These calculated values have been blurred a little, so none is exact.

Going by approximate HSE06, the (+2/+1) double donor level below the conduction band for a nearest-neighbor Al(Y)–Al(Y) pair in C-type O₃Y₂ (remark: the host may rearrange around Al_Y–Al_Y(+2)) should be about 4.61 eV.
The approximate PBE0 prediction for the (+2/+1) double donor level below the conduction band of a nearest-neighbor Sn(In)–Mo(In) pair in cubic In₂O₃ (remark: at or just beyond a band edge in HSE06) is 0.35 eV.
According to approximate HSE06, the (0/-2) transition level below the conduction band for a nearest-neighbor Hᵢ–Sc(Hf) pair in ferroelectric orthorhombic HfO₂ equals 1.72 eV.
Checked the approximate HSE06 (-1/-2) double acceptor level below the conduction band for a nearest-neighbor Hᵢ–Cl(O) pair in monoclinic O₂Zr (#14) (remark: at or just beyond a band edge in HSE06) and got about -0.1 eV.
Modelling N on O's site next to Ti on Hf's site in HfSiO4 (I41/amd) with approximate HSE06, one finds that the (+1/0) donor level below the conduction band is 5.51 eV.
Using approximate HSE06, we find that the (+8/+6) transition level below the conduction band for a nearest-neighbor C(O)–C(O) pair in monoclinic O₂Zr (remark: C_O–C_O(+8) has rearranged away from the named sites; C_O–C_O(+8) may not be converged; C_O–C_O(+6) may not be converged; a level of C_O–C_O may be missing) is about 3.82 eV.
What does approximate HSE06 give for the (-1/-2) double acceptor level below the conduction band of a nearest-neighbor V(Si)–C(Si) pair in quartz (O₂Si) (#154) (remark: the host may rearrange around C_Si–v_Si(-1); C_Si–v_Si(-2) has rearranged away from the named sites; the host may rearrange around C_Si–v_Si(-2); C_Si–v_Si(-2) may not be converged; C_Si–v_Si can rearrange into a lower defect)? 3.95 eV.
For C on O's site next to interstitial H in β-Ga2O3 (C2/m), we find the approximate HSE06 (+3/+1) transition level below the conduction band to be 1.7 eV.
Estimated (-3/-4) transition level below the conduction band for a nearest-neighbor V(Al)–Zn(Al) pair in α-Al₂O₃ (remark: Zn_Al–v_Al(-4) may not be converged; Zn_Al–v_Al can rearrange into a lower defect) (approximate HSE06): 5.41 eV.
Note that the approximate HSE06 (-1/-2) double acceptor level below the conduction band for a nearest-neighbor V(O)–Nb(Hf) pair in baddeleyite-type HfO₂ is 0.22 eV.
The approximate HSE06 prediction for the (+1/0) donor level below the conduction band of a nearest-neighbor V(C)–Ge(Si) pair in 4H-CSi is 1.06 eV.
